Machine-learning estimates, not calculations

compound; symmetry; system; functional; remark; result
2H-MoS2; P63/mmc; Cl_S-Ni_Mo pair; ML-predicted HSE06; shallow levels aren't counted; -2/-3 level below the conduction band minimum 0.05 eV
silicon; -; complex of Se at a Si site and an extra, interstitial Cu atom; estimated HSE06; shallow levels aren't counted; ε(+1/0) measured down from the conduction band edge 0.25 eV
alpha-quartz GeO2; P3121; Zr on the Ge site beside B on the Ge site; ML-estimated HSE06; shallow levels aren't counted; distance of the +1/0 level below the conduction band 4.68 eV
cubic In2O3; -; one P atom in place of a host In atom in the first coordination shell of a single Ga atom replacing O; ML-predicted HSE06; shallow levels aren't counted; transition level below conduction band (+7/+5) 1.91 eV
monoclinic ZrO2; -; complex of Ge substituting for Zr and W replacing a Zr atom; estimated HSE06; shallow levels aren't counted; +2/+1 level below the conduction band minimum 2.07 eV
β-Ga2O3; -; nearest-neighbor pair of substitutional Mn on the Ga sublattice and substitutional Ge on the Ga sublattice; ML-estimated HSE06; shallow levels aren't counted; +3/+2 level below the conduction band minimum 3.95 eV
α-quartz SiO2; -; first-neighbour pair formed by As occupying one Si site and substitutional I on the O site; ML-predicted HSE06; shallow levels aren't counted; ε(+1/0) measured down from the conduction band edge 4.77 eV
hexagonal La2O3; -; substitutional Sc on the La site next to substitutional Sr on the La site; surrogate HSE06; shallow levels aren't counted; distance of the +1/0 level below the conduction band 4.65 eV